| compound | space group | case | functional | frequency below which heat is carried (90%) [cm-1] |
|---|---|---|---|---|
| YBiOSe<sub>2</sub> | No. 129 | T/K = 300 | ML-r2SCAN+rVV10 | 272 |
| Mg<sub>2</sub>Sc<sub>2</sub>AlBS<sub>8</sub> | No. 62 | T/K = 300 | ML-DFT-r2SCAN | 143 |
| LaBiOS<sub>2</sub> | No. 129 | T/K = 300 | ML-r2SCAN+rVV10 | 278 |
| SrCdAsH | No. 186 | T/K = 300 | ML-DFT-r2SCAN | 103 |
| Cu<sub>3</sub>Si<sub>4</sub>NiAs<sub>2</sub>P<sub>6</sub> | No. 1 | T/K = 300 | ML-DFT-r2SCAN | 110 |
| Be<sub>3</sub>Al<sub>2</sub>P<sub>4</sub> | No. 121 | T/K = 300 | ML-DFT-r2SCAN | 234 |
| ZnBi2Sb2PdO8 | P212121 | at 300 K | ML-r2SCAN+rVV10 | 145 |
| ZnAlTi(AsO<sub>4</sub>)<sub>3</sub> | No. 147 | T/K = 300 | ML-r2SCAN+U | 256 |
| ordered Hg<sub>0.125</sub>Zn<sub>0.875</sub>Te | No. 216 | T/K = 300 | ML-r2SCAN+rVV10 | 79 |
| BaMg<sub>2</sub>As<sub>2</sub> | No. 164 | T/K = 300 | ML-r2SCAN+rVV10 | 122 |
| Ba<sub>2</sub>SnSe<sub>3</sub>F<sub>2</sub> | No. 62 | T/K = 300 | ML-DFT-r2SCAN | 88 |
| Cd<sub>4</sub>Sn<sub>3</sub>PbF<sub>24</sub> | No. 148 | T/K = 300 | ML-DFT-r2SCAN | 128 |